compound	functional	remark	Schottky barrier to the valence band [eV]
O-terminated diamond (100)/Pd2Ga interface	ML-r2SCAN with HSE06 band edges	this method failed a lab check	2.07
ZnO (0001)/YIr interface	ML-r2SCAN with HSE06 band edges	this method failed a lab check	2.98
AuCu3 on 3C-SiC(110)	ML-r2SCAN with HSE06 band edges	this method failed a lab check	1.58
diamond (111)/MnSi interface	ML-r2SCAN with HSE06 band edges	this method failed a lab check	1.08
N-terminated diamond (110)/Ni2In3 interface	ML-r2SCAN with HSE06 band edges	this method failed a lab check	3.05
Si (110)/V3B2 interface	ML-r2SCAN with HSE06 band edges	this method failed a lab check	0.64
BeCu on GaAs(001)	ML-r2SCAN with HSE06 band edges	this method failed a lab check	0.60
Si (111)/AuCu3 interface, with segregated S	ML-r2SCAN with HSE06 band edges	this method failed a lab check	0.61